Values estimated by a neural network for materials that may not exist.

(112) tetragonal Y2Rh5As2 surface [No. 123]
functional: ML-RPBE
ΔE_OH* (RPBE): -0.75 eV

Ba4GeBi4 [P42/nmc], (201) surface
functional: ML-DFT-r2SCAN
H2O adsorption energy (r2SCAN): -0.71 eV

(010) monoclinic BaPtSn3 surface [No. 13]
functional: ML-RPBE
ΔE_H (RPBE): 0.08 eV

(103) orthorhombic Zr2TiN surface [No. 71]
functional: an ML model of the study of adsorption in HSE06+D4 (starting from r²SCAN's structures)
S adsorption energy (HSE06+D4): -3.88 eV

(10-11) trigonal Fr2Sn(NH2)6 surface [No. 147]
functional: an ML model of the study of adsorption in HSE06+D4 (starting from r²SCAN's structures)
E_ads of NH3 (HSE06+D4): -0.71 eV

(010) orthorhombic BaRu3Ni6 surface [No. 63]
functional: ML-RPBE
ΔE_Cl (RPBE): -2.05 eV

Ba4SnP4 [P42/nmc], (110) surface
functional: ML-DFT-r2SCAN
r2SCAN-calculated sulfur adsorption energy ΔE_S: -1.43 eV

(11-20) rhombohedral Ti2SiMo2 surface [No. 166]
functional: ML-RPBE
ΔE_OH* (RPBE): -1.75 eV

(001) monoclinic Li5AgO4 surface [No. 12]
functional: an ML model of the study of adsorption in HSE06+D4 (starting from r²SCAN+rVV10's structures)
E_ads of CO (HSE06+D4): -0.70 eV

(100) monoclinic BaIr2Ge2 surface [No. 3]
functional: ML-RPBE
ΔE_H (RPBE): -0.53 eV

(201) orthorhombic KCo2Te2 surface [No. 65]
functional: ML-RPBE
ΔE_N (RPBE): 1.42 eV

(010) orthorhombic La5Sn2P2 surface [No. 64]
functional: ML-RPBE
ΔE_CH3* (RPBE): 0.36 eV

(311) cubic Ni2AlO4 surface [No. 227]
functional: an ML model of the study of adsorption in HSE06+D4 (starting from r²SCAN's structures)
E_ads of NH3 (HSE06+D4): -1.70 eV

(310) tetragonal Si2RuPtO8 surface [No. 109]
functional: ML-RPBE
ΔE_N (RPBE): 1.15 eV

Sc4AsSe3 [P-3m1], (10-10) surface
functional: ML-RPBE
ΔE_COOH* (RPBE): -1.66 eV

V3Pd6Pt2 [P-1], (011) surface
functional: ML-DFT-r2SCAN
r2SCAN-calculated hydrogen adsorption energy ΔE_H: -0.64 eV

(011) monoclinic Mg7Fe2O9 surface [No. 12]
functional: an ML model of the study of adsorption in HSE06 (starting from r²SCAN's structures)
ΔE_H* (HSE06): 0.39 eV

(100) cubic ScCoNiAl surface [No. 216]
functional: ML-RPBE
ΔE_S (RPBE): -3.07 eV

OsRh2Zn2Pt [P4mm], (100) surface
functional: ML-RPBE
ΔE_N (RPBE): -0.37 eV

(10-1) monoclinic PtIrO4 surface [No. 10]
functional: ML-RPBE
ΔE_OH* (RPBE): 0.81 eV

(11-20) trigonal CoBeSi surface [No. 156]
functional: ML-RPBE
ΔE_N (RPBE): -0.27 eV

(001) tetragonal La2BaO surface [No. 129]
functional: ML-RPBE
ΔE_N (RPBE): -1.45 eV

(10-14) rhombohedral UTiTa2C4 surface [No. 160]
functional: an ML model of the study of adsorption in HSE06 (starting from r²SCAN's structures)
ΔE_H* (HSE06): -0.32 eV

Pd6CuIn5 [Cmmm], (010) surface
functional: an ML model of the study of adsorption in HSE06 (starting from r²SCAN's structures)
H2O adsorption energy (HSE06): -0.21 eV